Estimated by a model fitted to DFT

We ran estimated HSE06 on the P_Hf substitutional defect and one Si atom in place of a host Hf atom on neighbouring sites in ferroelectric orthorhombic HfO2 and found that its binding energy (positive if they attract) (between neutral defects) is 0.74 eV.